# Surrogate-model predictions for real and hypothetical materials (not first-principles results)

Pd6CuAg2 in C2/m, monoclinic, neutral copper vacancy (V_Cu), Cu-rich
functional: ML-DFT (r2SCAN)
formation energy: 1.31 eV

Ce6PuO12 in R-3, rhombohedral
functional: ML-DFT (r2SCAN)
formation energy: -3.75 eV/atom

TiW4 in I4/mmm, Ti and W on each other's sites, charge: 0
functional: ML-DFT (r2SCAN)
energy to exchange two nearby atoms: -0.07 eV

TaO1.82N0.45–InGaAs2 interface
functional: ML-r2SCAN with hybrid band edges
remark: a learned potential made the glass; this method failed a lab check
electron barrier: 1.67 eV

amorphous Si56Y36Al8 oxynitride with 31% N
functional: ML-r2SCAN+rVV10
remark: a learned potential made the glass
density: 3.76 g/cm³

P-3m1 BaMg2Bi2(0001)/Fm-3m RbF(100) interface
functional: ML-r2SCAN+rVV10
remark: this method failed a lab check
work of separation: 0.64 J/m²

CsUIrO6 (011) surface in Imma, orthorhombic, from the bulk band edges
functional: ML-hybrid DFT (HSE06)
ionization energy: 5.69 eV

K3Sc(PO4)2 in P2_1/m, monoclinic
functional: ML-DFT (r2SCAN)
mean electron effective mass: 5.1 m_e

Mg2CoSbO6 in P-1, triclinic, neutral cobalt vacancy (V_Co), Co-rich
functional: ML-r2SCAN+U
formation energy: 6.39 eV

LiBe7N5 in P63/mmc, (0001) surface
functional: ML-DFT (r2SCAN)
ionization energy: 3.44 eV

CsMg4P3 in P4/mmm, tetragonal
functional: ML-hybrid DFT (HSE06)
predicted band gap: 2.01 eV

stack with a mixed oxide of yttrium (75%) and magnesium (25%) between amorphous SiO2 and amorphous HfO2
functional: ML-DFT (r2SCAN)
remark: a learned potential made the glass; this method failed a lab check; the HfO2 is largely crystalline
threshold shift: -0.390 V

BiSc3(BO3)4 in R32, rhombohedral, at 300 K
functional: ML-DFT (r2SCAN)
isotopically pure lattice thermal conductivity: 3.8 W/(m K)

Na4W11Ge18 (001) surface in I4/mmm, tetragonal
functional: ML-r2SCAN+rVV10
work function: 2.87 eV

MgSTe (Te content 37.5%)/InP heterostructure, coherently strained to (001)-oriented GaSb
functional: ML-HSE06+SOC
remark: this method failed a lab check
electron barrier from the first layer into the second: -1.09 eV

NiInP in R-3m, rhombohedral
functional: ML-DFT (r2SCAN)
predicted band gap: 0.00 eV

non-crystalline (HfO2)0.71(Y2O3)0.155(Nb2O5)0.11(B2O3)0.026
functional: ML-r2SCAN+rVV10
remark: a learned potential made the glass
density: 7.43 g/cm³

Ni2B/GaSb(110) Schottky junction
functional: ML-DFT (r2SCAN)
interface energy: 0.98 J/m²

LaGaO3/KTa0.5Nb0.5O3 heterostructure, coherently strained to (001)-oriented SrSnO3
functional: an ML model of a dielectric-dependent hybrid+SOC
remark: this method failed a lab check
hole barrier from the first layer into the second: -0.10 eV

LiMn2F7 in C2/c, monoclinic
functional: ML-r2SCAN+U
remark: without LO-TO splitting
highest zone-center phonon frequency: 655 cm-1

Ca9Ga6As9P4 in P3
functional: ML-r2SCAN+rVV10
bulk modulus: 59 GPa

CsRu(CN)3 in P4bm, tetragonal
functional: ML-r2SCAN+rVV10
mean electron effective mass: 1.31 m_e

TlKV2O7 in C2, monoclinic
functional: ML-hybrid DFT (HSE06)
formation energy: -1.98 eV/atom

Zr5Si3Sn12Rh3 in C2, monoclinic
functional: ML-DFT (r2SCAN)
phonon-limited resistivity at 300 K: 61 μΩ cm

Al3Ni3Ag2Au in I4mm, (001) surface
functional: ML-DFT (r2SCAN)
work function: 4.28 eV

P2_1/c Ag2SiS3(001) with a P-3m1 Ni2In3(10-10) overlayer
functional: ML-r2SCAN+rVV10 with HSE06 band edges
remark: this method failed a lab check
electron barrier: 1.06 eV

Hf2Ga3/In2AsP(001) Schottky junction
functional: ML-DFT (r2SCAN)
interface energy: 0.41 J/m²

Ag2USb2S6 in P-4m2
functional: ML-hybrid DFT (HSE06)
predicted band gap: 1.79 eV

LiMg6GaO8 in P4/mmm, tetragonal, neutral oxygen vacancy (V_O), O-rich
functional: ML-DFT (r2SCAN)
formation energy: 5.96 eV

HfCu2Si2 in P3m1
functional: ML-DFT (r2SCAN)
predicted band gap: 0.00 eV

amorphous AlN on Si
functional: ML-r2SCAN with hybrid band edges
remark: a learned potential made the glass; this method failed a lab check
electron barrier: 0.88 eV

Yb2SmTaBr2O6 in P21, (101) surface
functional: ML-DFT (r2SCAN)
remark: 4f levels left out
ionization energy: 6.50 eV